According to ML-DFT-r2SCAN, tetragonal BiCuAl3 [I-4m2] has a colour CIELAB (L*) of 83.6.